Estimates, from a fitted model

For each compound: ML-estimated bandgap [electron volts]; ML-estimated enthalpy of formation [eV/atom]
NiIn₂(TeO)₂: 0.91, -0.9
P₀.₃V₀.₇O₂ (space group P2₁/c): 0.95, -2.6
Rb₀.₀₅Tl₂.₉₅PtCl₅: 1.90, -0.9
Sn₀.₁₆Te₀.₁₅Pb₀.₈₄Se₀.₈₅: 0.12, -0.46
KTaN₃: 2.11, -0.64
RuO₁.₂S₀.₈: 1.45, -1.1
YbRbZnS₃: 2.59, -1.7
Sr₂CaCl₂O₂ (space group I4/mmm): 5.74, -3.1
Li₂Cd(SeO₃)₂: 4.88, -1.5
Cd₁₂Ge₁₇(Bi₄O₂₉)₂: 3.30, -1.6
NaLuSb₂S₆: 1.66, -0.9
CaI₂O₈: 3.45, -0.9
K₂P₁.₇As₀.₃PbO₇: 4.28, -2.3
LiCa₂AsI₂: 2.67, -1.6
langbeinite-type Cs₂Mg₂Mo₃O₁₂: 4.06, -2.4
LuBa2Cu2TlO7: 1.44, -2.1
ZnAg₀.₃GeCu₁.₇S₄: 2.14, -0.57
Ce₀.₀₈La₀.₉₂ZnPO: 1.28, -2.1
Rb₂Cd₀.₃Zn₂.₇S₁₂Se₄: 2.35, -0.51
InAg₃Sn₃Se₈: 1.04, -0.37
Mg₀.₅Mn₀.₅N₂Si: 3.76, -1.2
SnHg₃Sb₂Se₈: 1.28, -0.30
LuH2IO2: 4.45, -2.0
Cs₂BeSi₃S₈: 4.31, -1.2